Surrogate-model predictions for real and hypothetical materials (not calculations).

Calculations on tetragonal TiV$_2$Co (P4/nmm, #129) with ML-r2SCAN yield a modulus of elasticity in tension of 174 GPa. Calculations on Ca49Ta21V7Re (P-1) with ML-r2SCAN yield a widest phononic band gap of 15 cm⁻¹. With ML-r2SCAN+rVV10, we obtain for monoclinic Sc$_4$Tl$_2$Te$_3$O$_{18}$ (Cc, #9) a modulus of elasticity in tension of 183 GPa. With ML-r2SCAN, we obtain for trigonal Be$_2$Al$_2$GaAgO$_7$ (P-3m1, #164) an elastic constant C$_{12}$ of 128 GPa. Calculations on V6Fe7 (R-3m) with ML-r2SCAN yield a ρλ along the worst axis of 20.9 ×10⁻¹⁶ Ω m². With ML-r2SCAN, we obtain for orthorhombic LuY$_7$O$_{12}$ (I2$_1$2$_1$2$_1$, #24) a maximum longitudinal piezoelectric modulus e of 0.02 C/m2. Calculations on tetragonal ZnRhAu (I4mm, #107) with ML-r2SCAN yield a ħω_p (intraband, unscreened) of 5.71 eV. Calculations on tetragonal AgAuAl$_2$S$_4$ (I-42m, #121) with ML-r2SCAN shifted to the HSE06 gap yield a photon energy at which the direct absorption coefficient reaches 10 μm⁻¹ of 3.48 eV.